A fitted model's guesses (not calculations).

| crystal | space group | system | theory | heat of solution from its element [eV] |
|---|---|---|---|---|
| face-centered cubic Ru | - | dilute Zn impurity | ML-r2SCAN | 0.2 |
| Mn | Im$\bar{3}$m | dilute Si impurity | ML-r2SCAN | -0.8 |
| Bi | R$\bar{3}$m | dilute Ti impurity | ML-r2SCAN+rVV10 | 1.4 |
| Ta | R$\bar{3}$m | dilute Ru impurity | ML-r2SCAN+rVV10 | -1.0 |
| Mo | I4$_{1}$/amd | dilute Cu impurity | ML-r2SCAN | 1.0 |
| Fe | P6$_{3}$/mmc | dilute Ag impurity | ML-r2SCAN | 1.5 |
| fcc Li | - | dilute Cr impurity | ML-r2SCAN | 1.0 |
| Ir | Pm$\bar{3}$n | dilute Bi impurity | ML-r2SCAN | 3.0 |
| Hf | P6/mmm | dilute Si impurity | ML-r2SCAN | -0.6 |
| W | Im-3m | dilute Si solute | ML-r2SCAN | 0.5 |